Machine-learning estimates, not calculations

ML-predicted r2SCAN+rVV10 predicts that cubic CaSe(100) on chalcopyrite MgGeAs₂(001) has a work of separation W_sep of 0.6 J/m^2.
ML-predicted r2SCAN+rVV10 predicts that the Sc-terminated ScB₂(11−21)–TiAl(101) interface (remark: this method has passed no lab check, and failed one on pairs that react) has a work of separation W_sep of 2.2 J/m^2.
ML-predicted r2SCAN+rVV10 predicts that tetragonal MgF₂(100) on cubic BP(100) has a work of separation W_sep of 0.4 J/m^2.
ML-predicted r2SCAN+rVV10 gives hexagonal Zr(0001) on orthorhombic InPO₄(112) (remark: this method failed a lab check: work of separation) a work of separation W_sep of 3.1 J/m^2.
ML-predicted r2SCAN+rVV10 predicts that rhombohedral Ca₂AsI(0001) on orthorhombic TlF(100) has a work of separation W_sep of 0.2 J/m^2.
ML-predicted r2SCAN+rVV10 predicts that Fm-3m NbC(100) on Fm-3m Cu(111) has a work of separation W_sep of 2.3 J/m^2.
ML-predicted r2SCAN+rVV10 gives D88 Ti₅Si₃(0001) on cubic YH₂(111) a work of separation W_sep of 2 J/m^2.
ML-predicted r2SCAN+rVV10 predicts that cubic CoSi(110) on monoclinic Sr₂B₂O₅(001) (remark: this method failed a lab check: work of separation) has a work of separation W_sep of 0.8 J/m^2.
ML-predicted r2SCAN+rVV10 predicts that P-31c Ti3O(0001) on Pmc21 ScAlN2(100) [wurtzite (11-20)] (remark: this method failed a lab check: work of separation) has a work of separation W_sep of 3.9 J/m^2.
ML-predicted r2SCAN+rVV10 gives P63mc GaN(10-10) on Ia-3 AgSbF6(110) a work of separation W_sep of 0.8 J/m^2.
ML-predicted r2SCAN+rVV10 gives L12 ScRh₃(100) on orthorhombic CaZrO₃(001) (remark: this method failed a lab check: work of separation) a work of separation W_sep of 1.7 J/m^2.
ML-predicted r2SCAN+rVV10 predicts that cubic TiC(100) on cubic BaNbO₃(100) has a work of separation W_sep of 1.8 J/m^2.